- copper gallium sulfide in I-42d, No. 122, Ni replacing Cu: ML-HSE06 (remark: further charges may be stable) (+/0) CTL above the VBM 0.7 eV
- SiAs2 in Pbam, Bi on As's site: ML-HSE06 (remark: further charges may be stable) (+/0) CTL above the VBM 0.0 eV
- ordered Sn0.125Ge0.875Te in R3m, No. 160, I replacing Sn: ML-HSE06 (remark: further charges may be stable) (+/0) CTL above the VBM 0.3 eV
- Sr7Hf(BO3)6 in R-3, No. 148, Pd replacing Hf: ML-HSE06 (remark: further charges may be stable) (+/0) CTL above the VBM 0.4 eV
- K2Ca6Si4O15 in P2/c, No. 13, F replacing O: ML-r2SCAN with HSE06 band edges (remark: further charges may be stable) (+/0) CTL above the VBM 5.7 eV
- Ba5SrO6 in C2/m, La on Sr's site: ML-HSE06 (remark: further charges may be stable) (+/0) CTL above the VBM 3.5 eV
- ordered Al2CSe0.5S0.5 in I-4, No. 82, B replacing C: ML-DD-RSH-CAM (remark: further charges may be stable) (+/0) CTL above the VBM 0.7 eV
- Ba9As2Se6 in C2/m, No. 12, Sc replacing Se: ML-DD-RSH-CAM (remark: further charges may be stable) (+/0) CTL above the VBM 1.4 eV
- lanthanum disulfide in C2/c, No. 15, As replacing S: ML-HSE06 (remark: further charges may be stable) (+/0) CTL above the VBM 0.7 eV
- Sr3Zr3Cu4Se9S2 in P2_1/c, No. 14, Al replacing Se: ML-HSE06 (remark: further charges may be stable) (+/0) CTL above the VBM 0.9 eV
- Ca3BiN in Pm-3m, No. 221, H replacing N: ML-DD-RSH-CAM (remark: further charges may be stable) (+/0) CTL above the VBM 0.9 eV
- CuZn2GaS4 in I-42m, No. 121, Mg replacing Cu: ML-r2SCAN with HSE06 band edges (remark: further charges may be stable) (+/0) CTL above the VBM 2.6 eV
- sodium silicide in C2/c, No. 15, P replacing Si: ML-HSE06 (remark: further charges may be stable) (+/0) CTL above the VBM 1.2 eV
- TbLa2O4Br in P4/mmm, No. 123, H interstitial: ML-r2SCAN with HSE06 band edges (remark: further charges may be stable; 4f levels left out) (+/0) CTL above the VBM 3.4 eV
- NbO(SbO4) in P4/n, No. 85, Te replacing Sb: ML-r2SCAN with HSE06 band edges (remark: further charges may be stable) (+/0) CTL above the VBM 3.4 eV
- Y2SiO5 in P21/c, Al on Si's site: ML-r2SCAN with HSE06 band edges (remark: further charges may be stable) (+/0) CTL above the VBM 0.5 eV
- Ca2SrTeO6 in R-3, No. 148, Si replacing O: ML-DD-RSH-CAM (remark: further charges may be stable) (+/0) CTL above the VBM 4.6 eV
- Ca2InVO6 in Cmc21, Mo on V's site: ML-HSE06 (remark: further charges may be stable) (+/0) CTL above the VBM 3.3 eV
- Zn3InGaO6 in R3m, No. 160, antisite In on the Zn sublattice: ML-r2SCAN with HSE06 band edges (remark: further charges may be stable) (+/0) CTL above the VBM 2.8 eV
- NaDySe2 in R-3m, No. 166, F replacing Se: ML-r2SCAN+rVV10 with HSE06 band edges (remark: further charges may be stable; 4f levels left out) (+/0) CTL above the VBM 2.6 eV
- magnesium tin nitride in Pna2_1, No. 33, vanadium replacing Mg: ML-r2SCAN with HSE06 band edges (remark: further charges may be stable) (+/0) CTL above the VBM 2.3 eV
- Na3P in Pmmn, interstitial P: ML-HSE06 (remark: further charges may be stable) (+/0) CTL above the VBM 0.5 eV
- Ba3ZrS5 in I4/mcm, Zr on S's site: ML-DD-RSH-CAM (remark: further charges may be stable) (+/0) CTL above the VBM 2.4 eV
- Sr2CaSb2 in Ibam, Sb vacancy: ML-DD-RSH-CAM (remark: further charges may be stable) (+/0) CTL above the VBM 1.4 eV
- Al2AsP in P-4m2, P on Al's site: ML-DD-RSH-CAM (remark: further charges may be stable) (+/0) CTL above the VBM 1.5 eV
- Sr2YHO3 in P4/nmm, O vacancy: ML-DD-RSH-CAM (remark: further charges may be stable) (+/0) CTL above the VBM 4.5 eV
- La2HfO5 in P-3, No. 147, antisite Hf on the La sublattice: ML-HSE06 (remark: further charges may be stable) (+/0) CTL above the VBM 5.1 eV
- zinc gallium selenide in I-4, No. 82, antisite Ga on the Zn sublattice: ML-r2SCAN with HSE06 band edges (remark: further charges may be stable) (+/0) CTL above the VBM 2.4 eV
- RbLuBe4S6 in P3m1, V on Be's site: ML-r²SCAN (remark: further charges may be stable) (+/0) CTL above the VBM 1.3 eV
- ordered Cd0.75Zn0.25S in P-43m, No. 215, antisite S on the Zn sublattice: ML-r2SCAN with HSE06 band edges (remark: further charges may be stable) (+/0) CTL above the VBM 0.8 eV
- Be5Zn7P8 in P-4m2, No. 115, vanadium replacing Zn: ML-r2SCAN with HSE06 band edges (remark: further charges may be stable) (+/0) CTL above the VBM 0.5 eV
- Ba2Nb2O7 in Cmc2_1, No. 36, Ag replacing Nb: ML-DD-RSH-CAM (remark: further charges may be stable) (+/0) CTL above the VBM 1.5 eV